Values estimated by a neural network for known or invented materials

* monoclinic Pm4Ba2Se13 (space group P2_1/c): ML-r²SCAN mean lattice thermal conductivity with one isotope of each element at 300 K by the Boltzmann equation in r2SCAN 1.17 W/(m K)
* tetragonal TaCuNa2Te4 (space group P-42m): ML-r²SCAN mean lattice thermal conductivity with one isotope of each element at 300 K by the Boltzmann equation in r2SCAN 0.90 W/(m K)
* monoclinic Mg3Si2As4 (space group C2/c), T/K = 300: ML-r²SCAN isotopically pure lattice thermal conductivity 2.72 W/(m K)
* tetragonal AlCd2CuS4 (space group I-4), temperature: 300: ML-r²SCAN mean lattice thermal conductivity with one isotope of each element at 300 K by the Boltzmann equation in r2SCAN 5.3 W/(m K)
* monoclinic InZnYTe3 (space group P2_1/m): ML-r²SCAN mean lattice thermal conductivity with one isotope of each element at 300 K by the Boltzmann equation in r2SCAN 0.56 W/(m K)
* NaPb2HoO6 (space group Pmc21), at 300 K: ML-r²SCAN+U isotopically pure lattice thermal conductivity 2.16 W/(m K)
* tetragonal CdLuPO (space group P4/nmm), temperature: 300: ML-r²SCAN mean lattice thermal conductivity with one isotope of each element at 300 K by the Boltzmann equation in r2SCAN 3.7 W/(m K)
* MgAl3GeN5 (space group P21): ML-r²SCAN+rVV10 mean lattice thermal conductivity with one isotope of each element at 300 K by the Boltzmann equation in r2SCAN 95 W/(m K)
* cubic TiMgRb3Br9 (space group P2_13), temperature: 300: ML-r²SCAN mean lattice thermal conductivity with one isotope of each element at 300 K by the Boltzmann equation in r2SCAN 0.280 W/(m K)
* orthorhombic VMn2S3 (space group Immm), T/K = 300: ML-r²SCAN+rVV10 isotopically pure lattice thermal conductivity 7.2 W/(m K)
* cubic RuAs2O4 (space group Fd-3m), T/K = 300: ML-r²SCAN+U isotopically pure lattice thermal conductivity 5.2 W/(m K)
* tetragonal MnSeO4 (space group I-4), temperature: 300: ML-r²SCAN mean lattice thermal conductivity with one isotope of each element at 300 K by the Boltzmann equation in r2SCAN 1.45 W/(m K)
* orthorhombic Cu2AuPS4 (space group C222), T/K = 300: ML-r²SCAN isotopically pure lattice thermal conductivity 1.02 W/(m K)
* trigonal Ir2PtCs2Te6 (space group P-31m): ML-r²SCAN+rVV10 mean lattice thermal conductivity with one isotope of each element at 300 K by the Boltzmann equation in r2SCAN 1.91 W/(m K)
* monoclinic Ca2Ba6Se7S (space group C2/m): ML-r²SCAN+rVV10 mean lattice thermal conductivity with one isotope of each element at 300 K by the Boltzmann equation in r2SCAN 3.7 W/(m K)
* trigonal AlHg2CuS4 (space group P-31m): ML-r²SCAN mean lattice thermal conductivity with one isotope of each element at 300 K by the Boltzmann equation in r2SCAN 1.48 W/(m K)